Learned estimates of DFT results for known or invented materials (not simulated directly)

ML-HSE06 with spin–orbit coupling predicts that the Si1−xGex (x = 0.53125)–Si1−xGex (x = 0.875) heterointerface, pseudomorphic on Si0.5Ge0.5(001) (remark: this method failed a lab check) has a valence band step from Si0.125Ge0.875 to Si0.46875Ge0.53125 of -0.37 eV.
ML-HSE06 with spin–orbit coupling gives the CdS1−xTex (x = 0.75)–GaSb heterointerface, pseudomorphic on GaAs(001) (remark: this method failed a lab check) a valence band step from GaSb to CdS0.25Te0.75 of -0.84 eV.
ML-HSE06 with spin–orbit coupling gives Mg0.1875Zn0.8125O/In0.1875Al0.8125N on Al0.4375Ga0.5625N(0001) (remark: this method failed a lab check) a valence band step from In0.1875Al0.8125N to Mg0.1875Zn0.8125O of 0.27 eV.
ML-HSE06 with spin–orbit coupling gives the Si1−xGex (x = 0.4375)–ZnS0.5Se0.125Te0.375 heterointerface, pseudomorphic on Si0.5Ge0.5(001) (remark: this method failed a lab check) a valence band step from ZnS0.5Se0.125Te0.375 to Si0.5625Ge0.4375 of 0.52 eV.
ML-HSE06 with spin–orbit coupling predicts that the Si1−xGex (x = 0.34375)–Si1−xGex (x = 0.25) heterointerface, pseudomorphic on Ge0.9Sn0.1(001) (remark: this method failed a lab check) has a valence band step from Si0.75Ge0.25 to Si0.65625Ge0.34375 of 0.04 eV.
ML-HSE06 with spin–orbit coupling gives GaAs/ZnS0.6875Se0.0625Te0.25 on GaAs(110) (remark: this method failed a lab check) a valence band step from ZnS0.6875Se0.0625Te0.25 to GaAs of 0.71 eV.
ML-HSE06 with spin–orbit coupling predicts that GaSb/Zn0.75Cd0.25S0.1875Se0.125Te0.6875 on AlAs(001) (remark: this method failed a lab check) has a valence band step from Zn0.75Cd0.25S0.1875Se0.125Te0.6875 to GaSb of 1.09 eV.
ML-HSE06 with spin–orbit coupling predicts that the In0.4375Ga0.5625P0.3125Sb0.6875–AlAs1−xSbx (x = 0.5) heterointerface, pseudomorphic on AlAs0.6Sb0.4(001) (remark: this method failed a lab check) has a valence band step from AlAs0.5Sb0.5 to In0.4375Ga0.5625P0.3125Sb0.6875 of 0.73 eV.
ML-HSE06 with spin–orbit coupling gives the AlP–Al0.1875Ga0.8125As0.25P0.75 heterointerface, pseudomorphic on In0.28Al0.72As(001) (remark: this method failed a lab check) a valence band step from Al0.1875Ga0.8125As0.25P0.75 to AlP of -0.55 eV.
ML-HSE06 with spin–orbit coupling predicts that the InAs1−xSbx (x = 0.0625)–In0.3125Al0.6875As0.5P0.5 heterointerface, pseudomorphic on In0.625Al0.375As(001) (remark: this method failed a lab check) has a valence band step from In0.3125Al0.6875As0.5P0.5 to InAs0.9375Sb0.0625 of 0.56 eV.
ML-HSE06 with spin–orbit coupling gives the InxGa1−xP (x = 0.5)–In0.125Al0.875As0.125P0.875 heterointerface, pseudomorphic on GaAs(110) (remark: this method failed a lab check) a valence band step from In0.125Al0.875As0.125P0.875 to In0.5Ga0.5P of 0.33 eV.
ML-HSE06 with spin–orbit coupling gives Ge/Al0.25Ga0.75As0.9375P0.0625 on Ge0.9Sn0.1(001) (remark: this method failed a lab check) a valence band step from Al0.25Ga0.75As0.9375P0.0625 to Ge of 0.68 eV.